ML-r2SCAN+rVV10 with HSE06 band edges gives R-3 ZnTiO3(0001) on I4/mcm RbN3(112) a conduction offset (film less substrate) of -1.50 eV.
ML-r2SCAN predicts that Ba2PtCd2 in C2/m has an absorption of a small sphere in water (400 to 700 nm) of 28.1 μm²/μm³.
ML-r2SCAN shifted to the HSE06 gap gives CsRu(SO4)2 in C2/m a refractive index at 589 nm of 1.77.
ML-r2SCAN predicts that Sr4Mg2Bi6S9O6 in C2/m has an elastic constant (C12) of 38 GPa.
ML-r2SCAN predicts that SrZnGa2Si in Imm2 has an elastic constant (C13) of 38 GPa.
ML-r2SCAN and HSE06 predicts that K2Rb2SrPbF8 in P-1 has a highest polar longitudinal frequency of 381 cm-1.
ML-r2SCAN predicts that Ru2Fe2Ge in P4/mbm has a reflectance (dip in reflectance) of 55.2 %.
ML-r2SCAN predicts that Zn3NiPt2Al3 in P-62m has an elastic constant (C12) of 130 GPa.
ML-r2SCAN gives Ta3NbS4(AsS4)4 in P4 a volume of 25.4 Å³ per atom.
ML-r2SCAN + spin-orbit coupling predicts that monoclinic K1.5Na0.5CrO4 has a conduction spin splitting coefficient α of 0.0000 eV Å.
ML-r2SCAN + spin-orbit coupling gives Cs2Sr2O3 in C2/m a r2SCAN gap with the coupling of 2.07 eV.
ML-r2SCAN gives NaBaAsO4 in Pnma a mean phonon frequency of 328 cm-1.